Machine-learning estimates, not calculations

Fm-3m DyH2 (111) on P-3m1 SrZn2P2 (0001) was studied in estimated r2SCAN+rVV10 (remark: this method failed a lab check: work of separation), where its work of separation equals 1.27 J/m².
I4/mmm Ba2PbO4 (112) on R3m InSe (0001) was studied in estimated r2SCAN+rVV10, where its work of separation equals 0.28 J/m².
Within estimated r2SCAN+rVV10, F-43m CdTe (110) on P4/nmm SmSF (001) is found to have a work of separation of 0.24 J/m².
Within estimated r2SCAN+rVV10, CaMoO4 (112) covered by Sr (001) (remark: this method failed a lab check: a work of adhesion's change between two substrates) is found to have a work of separation of 1.05 J/m².
P6_422 TaSi2 (10-10) on I-42d ZnSnAs2 (110) was studied in estimated r2SCAN+rVV10 (remark: this method failed a lab check: work of separation), where its work of separation equals 1.81 J/m².
P6/mmm TaB2 (10-12) on P6/mmm LaCu2 (0001) was studied in estimated r2SCAN+rVV10, where its work of separation equals 3.47 J/m².
Within estimated r2SCAN+rVV10, V2C (110) covered by Na (110) (remark: this method has passed no lab check, and failed one on pairs that react) is found to have a work of separation of 1.26 J/m².
Within estimated r2SCAN+rVV10, R-3c LaCuO3 (11-20) on R-3c NdAlO3 (10-14) (remark: this method failed a lab check: work of separation) is found to have a work of separation of 3 J/m².
Within estimated r2SCAN+rVV10, P42/mnm MoO2(101) on I4/m Ti5Te4(100) is found to have a work of separation of 1.43 J/m².
Within estimated r2SCAN+rVV10, Im-3m Ta (110) on Immm K2PtS2 (001) (remark: this method failed a lab check: work of separation) is found to have a work of separation of 0.35 J/m².
Within estimated r2SCAN+rVV10, P4_132 Nb3Al2C (100) on R-3m AgScO2 (01-12) (remark: this method failed a lab check: work of separation) is found to have a work of separation of 2.33 J/m².
Within estimated r2SCAN+rVV10, Pbam Ti9Se2 (010) on I4_1/amd YSi2 (103) is found to have a work of separation of 1.91 J/m².
P6_322 Ni3N (10-11) on R-3m RbYS2 (10-14) was studied in estimated r2SCAN+rVV10 (remark: this method failed a lab check: work of separation), where its work of separation equals 1.34 J/m².
P6_3mc MgTe (10-10) on P-3m1 Tm2O2S (01-11) was studied in estimated r2SCAN+rVV10, where its work of separation equals 0.64 J/m².
Within estimated r2SCAN+rVV10, Fm-3m Pd (100) on Pnnm NiSb2 (110) is found to have a work of separation of 3.57 J/m².
Pm-3m HfIr3 (100) on P4_12_12 TeO2 (100) was studied in estimated r2SCAN+rVV10 (remark: this method failed a lab check: work of separation), where its work of separation equals 3.07 J/m².
I4/mmm Hf3Te2 (001) on F-43m ZnS (110) was studied in estimated r2SCAN+rVV10 (remark: this method failed a lab check: work of separation), where its work of separation equals 0.34 J/m².
P6_3/mmc Mg (10-11) on Cmce Ga (111) was studied in estimated r2SCAN+rVV10, where its work of separation equals 1.62 J/m².
P4_2/nmc ZrO2 (100) on R-3c Fe2O3 (01-12) was studied in estimated r2SCAN+rVV10, where its work of separation equals 1.87 J/m².
P4_2/mnm CrO2 (100) on I4/mmm Ba2ZnN2 (110) was studied in estimated r2SCAN+rVV10 (remark: this method failed a lab check: work of separation), where its work of separation equals 1.33 J/m².
P2_12_12 Pd7Se4 (010) on P6_3/mmc Pt2Si3 (0001) was studied in estimated r2SCAN+rVV10, where its work of separation equals 2.54 J/m².
PtSi (210) covered by Cu (111) was studied in estimated r2SCAN+rVV10 (remark: this method has passed no lab check, and failed one on pairs that react), where its work of separation equals 2.7 J/m².
P63/mmc Sr(10-11) on Im-3m Li(111) was studied in estimated r2SCAN+rVV10, where its work of separation equals 0.8 J/m².
Within estimated r2SCAN+rVV10, F-43m TiPtGe (110) on F-43m GaSb (100) is found to have a work of separation of 1.99 J/m².
Within estimated r2SCAN+rVV10, Pm-3m BaMoO3 (100) on P6_3/mcm Sc5Ge3 (10-10) is found to have a work of separation of 3 J/m².
Ce(111) on WSi2(101) (molybdenum disilicide structure) was studied in estimated r2SCAN+rVV10 (remark: this method has passed no lab check, and failed one on pairs that react), where its work of separation equals 3.25 J/m².
MgSiN2 (100) covered by Cu (001) was studied in estimated r2SCAN+rVV10 (remark: this method failed its lab check), where its work of separation equals 1.92 J/m².
Within estimated r2SCAN+rVV10, Cmcm BaPd(010) on P42/mnm SnO2(100) (remark: this method failed a lab check: work of separation) is found to have a work of separation of 1.36 J/m².
Within estimated r2SCAN+rVV10, P6_3/mmc Hf (0001) on Fm-3m Xe (111) (remark: this method failed a lab check: work of separation) is found to have a work of separation of 0.21 J/m².
Within estimated r2SCAN+rVV10, C2/m ZnV2O6 (001) on Fd-3m Si (110) is found to have a work of separation of 0.84 J/m².
P6_3/mmc PtSn (10-10) on I-42d MgGeP2 (110) was studied in estimated r2SCAN+rVV10 (remark: this method failed a lab check: work of separation), where its work of separation equals 1.63 J/m².
K(110) on Sb2O3(100) (valentinite structure) was studied in estimated r2SCAN+rVV10 (remark: this method failed a lab check: a work of adhesion's change between two substrates), where its work of separation equals 0.51 J/m².